Rough figures, taken from calculations and perturbed at random.

Our approximate DFT-HSE06 estimate of the metastable trap depth Ec − Et (0/−) for S on O's site next to Si on Hf's site in monoclinic HfO2 (P21/c) (remark: a level of S_O–Si_Hf may be missing) is 0.55 eV.
Turning to Cl substituting for Se neighboring Cl substituting for Se in 2H-tungsten diselenide (P6₃/mmc), the approximate DFT-HSE06 E_bind (energy cost of separating the pair) for neutral defects amounts to -0.07 eV.
The approximate DFT-HSE06 functional places the trap level Et − Ev (+/0) for C substituting for Si neighboring S substituting for O in α-quartz silica (P3₂21) (remark: C_Si–S_O can rearrange into a lower defect) at 2.1 eV.
When interstitial Cl (Clᵢ) diffusion in zinc-blende gallium antimonide (1- charge state) is treated with approximate DFT-r2SCAN, the E_mig for 3D diffusion is 0.8 eV.
In the case of Se on As's site next to Si on Ga's site in zinc-blende GaAs (F-43m), the trap level Et − Ev (2+/0) from approximate DFT-HSE06 is 1.03 eV.
Approximate DFT-r2SCAN predicts the upper-bound migration barrier for 3D percolation for interstitial He (Heᵢ) diffusion in β-gallium oxide (neutral charge state) to be about 2.5 eV.
For Tl₃Ca on an alumina substrate (remark: a learned potential made the glass), the approximate DFT-r2SCAN unrelaxed W_sep is 1.74 J/m².
With exchange and correlation described by approximate DFT-r2SCAN, the unrelaxed W_sep for largely disordered BaW on a zirconia substrate, with 7 interfacial O atoms per nm² (remark: a learned potential made the glass) is about 2.46 J/m².
Q: What is the approximate DFT-HSE06 max. ETS over solute jumps for Vac_Si-mediated Se_Si diffusion in 4H-silicon carbide (2- charge state)? A: about 5.76 eV.
Question: For a trigonal Hf₂N₂S(01-11)/cubic beryllium sulfide (110) heterostructure, what is the conduction band offset (Hf₂N₂S relative to BeS) in approximate r2SCAN+rVV10 with HSE06 band edges? Answer: about -2.29 eV.
The value we adopt for the approximate r2SCAN (VASP, unrelaxed, k points: 2) electron SBH shift of the Si/amorphous Ti₀.₅₀Si₀.₅₀ interface (sample 11) with S in place of Si at site 3 of layer 1 (neighboring atoms: 6 Ti and 2 Si) is about -0.07 eV.
Checked the approximate DFT-r2SCAN energy change on moving the impurity from the main interface site to a substitutional site in the silicon interior for Sn substituting for Ge or Si at the Si/Si₀.₇₅Ge₀.₂₅(001) interface (1.66×10¹⁴/cm²) (remark: the alloy is an ordered stand-in) and got about 0.00 eV.
Checked the approximate DFT-HSE06 energy barrier for migration along [0 0 1] for interstitial C (Cᵢ) diffusion in α-quartz germanium dioxide (neutral charge state) and got 2.62 eV.
For the Ge/Si(110) heterojunction with Mg on an interfacial Ge or Si site (1.59×10¹⁴/cm²), we find the approximate DFT-HSE06 E(impurity in Ge) − E(impurity in Si) to be -1.21 eV.
